# Learned estimates of DFT results

Calculations on P substituting for Si in titanium platinum tin silicide Ti₂Pt₂SnSi in Pm, no. 6 with ML-r2SCAN with HSE06 band edges (remark: further charges may be stable) yield an ε(0/−) − E_v of 1.4 eV. Calculations on CsRbIn₆Ge₂Sb₄ in C2/c, no. 15 with ML-DFT (r2SCAN) yield a mean κ_lat at 300 K with no phonon–isotope scattering (r2SCAN phonon BTE) of 0.6 W m-1 K-1. With ML-DFT (r2SCAN), we obtain for the (10-17) surface of Pt3Ir5 in R-3m an E_vac − E_F of 5.6 eV. Calculations on a neutral vacant O site in barium zirconium titanium oxide Ba₂ZrTiO₆ in Fm3̄m, no. 225 (O-rich chemical potentials) with ML-DFT (r2SCAN) yield a formation energy E_f of 6.1 eV. With ML-DFT (r2SCAN), we obtain for intermetallic LaAu₂Cu in I4/mmm, no. 139 an estimated energy band gap of 0.0 eV. With ML-DFT (r2SCAN), we obtain for La₅CZn₄ in Pmmm, no. 47 a bulk modulus of 51 GPa. Calculations on BeCl2 in P-4m2 with ML-r2SCAN and r2SCAN+rVV10 yield a high-frequency dielectric constant of 2.8. With ML-r2SCAN+D3, we obtain for amorphous Se-Ge-Si (23 at.% Ge and 8 at.% Si, balance Se) (remark: a learned potential made the glass) an energy of formation of -0.2 eV per atom. With ML-r2SCAN+rVV10, we obtain for Fm3̄m VH₂(111) covered by P3̄m1 SnS₂(0001) (remark: this method failed a lab check) a W_sep of 0.8 J m⁻². With ML-HSE06 + SOC, we obtain for the MgS/HgₓMg₁₋ₓSe (x = 0.875) interface on a (001) GaAs substrate (remark: this method failed a lab check) a CBO (Hg₀.₈₇₅Mg₀.₁₂₅Se − MgS) of -1.6 eV. With ML-r2SCAN+D3, we obtain for SbSiTe₃ (0001) in R3̄, no. 148 an ionization energy of 5.0 eV. Calculations on the (103) surface of Au3W in P4/nmm with ML-DFT (r2SCAN) yield an E_vac − E_F of 5.0 eV. With ML-r2SCAN+rVV10, we obtain for two-layer ZrAgTe (remark: this method failed a lab check) a work of separation W_sep of 0.42 J m⁻². Calculations on MgScGaTiO6 in R3 with ML-G0W0 with spin-orbit coupling yield an estimated energy band gap of 5.8 eV. With ML-DFT (r2SCAN), we obtain for CrHfAsO6 in Pnma a high-frequency dielectric constant of 4.8. With ML-RPBE, we obtain for a (0001)-oriented surface of strontium yttrium iron silicide SrY₂Fe₂Si₃ in P312, no. 149 an E_ads(Cl) from RPBE of -2.8 eV. With ML-r2SCAN+U, we obtain for a neutral vacant O site in CoFe₂(PO₄)₂ in P2₁/c, no. 14 (O-rich chemical potentials) a formation energy E_f of 4.8 eV. Calculations on a neutral vacant Se site in calcium yttrium selenide Ca₂Y₂Se₅ in R3̄m, no. 166 (Se-rich chemical potentials) with ML-r2SCAN+rVV10 yield a formation energy E_f of 4.7 eV. Calculations on the β-Al₁.₂₅In₀.₂₅Ga₀.₅O₃/β-Al₁.₅In₀.₂₅Ga₀.₂₅O₃ interface on a (2̄01) β-Al₀.₇₅Ga₁.₂₅O₃ substrate with an ML model of a dielectric-dependent hybrid + SOC (remark: this method failed a lab check) yield a CBO (β-Al₁.₅In₀.₂₅Ga₀.₂₅O₃ − β-Al₁.₂₅In₀.₂₅Ga₀.₅O₃) of 0.2 eV. Calculations on bilayer InSiS3 with ML-r2SCAN+rVV10 (remark: this method failed a lab check) yield a work of separation W_sep of 0.24 J m⁻². Calculations on TiAl(101) on Ti-ended Ti3SiC2(0001) (312 MAX structure) with ML-r2SCAN+rVV10 (remark: this method failed a lab check) yield a W_sep of 4.1 J m⁻². Calculations on amorphous Al57Ti31Sr12 oxide with ML-r2SCAN+rVV10 (remark: a learned potential made the glass) yield a Young modulus of 119 GPa. Calculations on amorphous Ga-Bi-As-Te (13 at.% Bi, 10 at.% As and 10 at.% Te, balance Ga) with ML-DFT (r2SCAN) (remark: a learned potential made the glass) yield a low-frequency dielectric constant of 23. With an ML model of a dielectric-dependent hybrid + SOC, we obtain for β-Al1.5Ga0.5O3/β-Sc0.5Ga1.5O3 on β-Ga2O3(010) (remark: this method failed a lab check) a CBO (β-Sc₀.₅Ga₁.₅O₃ − β-Al₁.₅Ga₀.₅O₃) of -0.9 eV.